To the reader: each result here is what a machine-learned model estimates the named functional would give, not a calculation or measurement. Some random noise has been added.

Q: What is the ML-r²SCAN segregation energy (minimum dopant energy over interface sites minus its energy within the semiconductor) for PtGe2 (CaCl2 type) on Si(001) with sulfur occupying one Si site at the interface (remark: an idealized interface)? A: about -2.7 eV.
Result for sulfur at an interstitial site at the interface of ZrO1.71N0.19 on SiGe3(001) (remark: an idealized interface; a learned potential made the glass), ML-r²SCAN level, interface segregation energy: about -1.4 eV.
At the ML-r²SCAN level, the segregation energy per dopant atom for an interstitial tungsten atom at the interface of Ge(001) with an overlayer of AlLaO3 (remark: an idealized interface; a learned potential made the glass) is -1.7 eV.
Density functional theory with ML-r²SCAN puts the bulk-to-interface transfer energy (dopant energy at the best interface site minus that in the semiconductor) for the nickel interstitial at the interface of Ge(001) with an overlayer of Cd (remark: an idealized interface) at -1.48 eV.
The ML-r²SCAN result for the segregation energy per dopant atom of an interstitial hydrogen atom at the buried interface of Yb-covered Si(111) (remark: an idealized interface) is -1.34 eV.
The segregation energy (minimum dopant energy over interface sites minus its energy within the semiconductor) that ML-r²SCAN assigns to a substitutional aluminum atom sitting between the YIn (relaxed from COD 1539397) film and the Ge(110) surface (remark: an idealized interface) is -0.7 eV.
The predicted segregation energy (minimum dopant energy over interface sites minus its energy within the semiconductor) for one phosphorus atom in place of a host Si atom at the Si(001) face beneath a layer of Sb (remark: an idealized interface), using ML-r²SCAN, is about -0.21 eV.
Evaluating the segregation energy for a substitutional gallium atom where Sc2Pt meets Si(001) (remark: an idealized interface) with ML-r²SCAN gives about -1.7 eV.
What does ML-r²SCAN give for the interfacial dopant segregation energy of the NbPt2/Si(110) heterointerface hosting selenium occupying one Si site (remark: an idealized interface)? about -2.11 eV.
According to ML-r²SCAN, the segregation energy (final minus initial energy as the dopant leaves the semiconductor interior for the best interface site) for the V3Ge/Si(111) interface with substitutional tellurium (remark: an idealized interface) equals about -1.34 eV.
For the Fe_i defect at the plane of contact between Nb2Se and Si(001) (remark: an idealized interface), the segregation energy (minimum dopant energy over interface sites minus its energy within the semiconductor) at the ML-r²SCAN level of theory is -1.1 eV.
Applied to the Pd_i defect where Mo3Ge (A15) meets Si(110) (remark: an idealized interface), ML-r²SCAN gives the segregation energy (best interface site versus semiconductor bulk, negative values favour pile-up) as about -1.6 eV.
The dopant segregation energy that ML-r²SCAN assigns to the Pt_i defect at the junction of ZrSi2 and Si(110) (remark: an idealized interface) is -2.59 eV.
The ML-r²SCAN value of the best-site segregation energy for tantalum at an interstitial site located at the Ge(110)/Hf5Si3 (Mn5Si3 type) boundary (remark: an idealized interface) is -4.4 eV.
